Surrogate-model predictions

zinc monoxide, germanium-molybdenum pair (Ge$_{Zn}$–Mo$_{Zn}$)
functional: surrogate HSE06
binding energy (positive if they attract) (between neutral defects): 0.22 eV

rutile SnO2 (space group P42/mnm), C on Sn's site next to I on O's site
functional: ML-predicted HSE06
binding energy (positive if they attract) (C_Sn(+1) + I_O(+2) → C_Sn–I_O(+3)): 2.12 eV

C (space group Fd-3m), Be on C's site next to Te on C's site
functional: ML-predicted HSE06
binding energy (positive if they attract) (Be_C(-1) + Te_C(+2) → Be_C–Te_C(+1)): 4.53 eV

zinc-blende GaP (space group F-43m), Zn on Ga's site next to Zr on Ga's site
functional: ML-HSE06
binding energy (positive if they attract) (Zn_Ga(-1) + Zr_Ga(+1) → Zn_Ga–Zr_Ga(0)): 0.43 eV

germanium, fluorine-sodium pair (F$_{Ge}$–Na$_{i}$)
functional: ML-estimated HSE06
binding energy (positive if they attract) (F_Ge(-1) + Na_i(+1) → F_Ge–Na_i(0)): 1.13 eV

2H-WSe2 (space group P63/mmc), interstitial Fe next to interstitial N
functional: ML-HSE06
binding energy (positive if they attract) (Fe_i(+1) + N_i(-1) → Fe_i–N_i(0)): 1.11 eV

monoclinic gallium sesquioxide, tantalum-zirconium pair (Ta$_{Ga}$–Zr$_{Ga}$)
functional: surrogate HSE06
binding energy (positive if they attract) (Fermi level at the conduction band's bottom): 0.18 eV

hexagonal lanthanum sesquioxide, aluminum-tellurium pair (Al$_{La}$–Te$_{O}$)
functional: surrogate HSE06
binding energy (positive if they attract) (between neutral defects): 1.29 eV

InGaZnO4 (space group P2/m), Ca on Ga's site next to interstitial H, an ordered alloy
functional: ML-estimated HSE06
binding energy (positive if they attract) (Fermi level at the valence band's top): 0.26 eV

α-aluminum(III) oxide, calcium-beryllium pair (Ca$_{Al}$–Be$_{i}$)
functional: ML-predicted HSE06
binding energy (positive if they attract) (Ca_Al(-1) + Be_i(+2) → Ca_Al–Be_i(+1)): 1.24 eV

β-trisilicon tetranitride (space group P6$_{3}$/m, hexagonal), carbon-calcium pair (C$_{N}$–Ca$_{Si}$)
functional: ML-HSE06
binding energy (positive if they attract) (C_N(-1) + Ca_Si(-2) → C_N–Ca_Si(-3)): -1.94 eV

hafnium(IV) silicate (space group I4$_{1}$/amd, tetragonal), lutetium-yttrium pair (Lu$_{Si}$–Y$_{Si}$)
functional: ML-predicted HSE06
binding energy (positive if they attract) (between neutral defects): 0.48 eV

alpha-quartz SiO2 (space group P3221), P on Si's site next to Sc on Si's site
functional: ML-predicted HSE06
binding energy (positive if they attract) (P_Si(-1) + Sc_Si(-1) → P_Si–Sc_Si(-2)): 0.17 eV

4H-carborundum, aluminum-magnesium pair (Al$_{Si}$–Mg$_{C}$)
functional: ML-HSE06
binding energy (positive if they attract) (Al_Si(0) + Mg_C(+3) → Al_Si–Mg_C(+3)): 1.69 eV

antiferrodistortive strontium titanium trioxide, tungsten-tungsten pair (W$_{Sr}$–W$_{Sr}$)
functional: ML-HSE06
binding energy (positive if they attract) (W_Sr(0) + W_Sr(0) → W_Sr–W_Sr(0)): 1.16 eV

calcium difluoride (space group Fm$\bar{3}$m, cubic), germanium-molybdenum pair (Ge$_{Ca}$–Mo$_{Ca}$)
functional: ML-HSE06
binding energy (positive if they attract) (between neutral defects): 0.89 eV

ZrSiO4 (space group I41/amd), Al on Si's site next to interstitial Co
functional: ML-predicted HSE06
binding energy (positive if they attract) (Al_Si(-1) + Co_i(+3) → Al_Si–Co_i(+2)): 1.74 eV

gallium mononitride, barium-zirconium pair (Ba$_{Ga}$–Zr$_{Ga}$)
functional: ML-estimated HSE06
binding energy (positive if they attract) (Ba_Ga(-1) + Zr_Ga(+1) → Ba_Ga–Zr_Ga(0)): 0.58 eV

aluminium nitride, carbon-lithium pair (C$_{N}$–Li$_{i}$)
functional: ML-HSE06
binding energy (positive if they attract) (C_N(+3) + Li_i(+1) → C_N–Li_i(+4)): -0.55 eV

aluminium arsenide, nickel-lithium pair (Ni$_{Al}$–Li$_{i}$)
functional: surrogate HSE06
binding energy (positive if they attract) (between neutral defects): 2.03 eV

rutile germanium(IV) oxide (space group P4$_{2}$/mnm, tetragonal), manganese-nitrogen pair (Mn$_{Ge}$–N$_{O}$)
functional: estimated HSE06
binding energy (positive if they attract) (Fermi level at the valence band's top): -0.66 eV

rutile TiO2 (space group P42/mnm), Ta on Ti's site next to interstitial Cu
functional: ML-predicted HSE06
binding energy (positive if they attract) (Ta_Ti(+1) + Cu_i(+2) → Ta_Ti–Cu_i(+3)): -0.04 eV

cadmium(II) telluride, bromine-fluorine pair (Br$_{Te}$–F$_{i}$)
functional: ML-predicted HSE06
binding energy (positive if they attract) (Fermi level at the conduction band's bottom): 0.59 eV

monoclinic zirconium(IV) oxide (space group P2$_{1}$/c, monoclinic), magnesium-tin pair (Mg$_{Zr}$–Sn$_{Zr}$)
functional: surrogate HSE06
binding energy (positive if they attract) (Mg_Zr(+1) + Sn_Zr(0) → Mg_Zr–Sn_Zr(+1)): 0.33 eV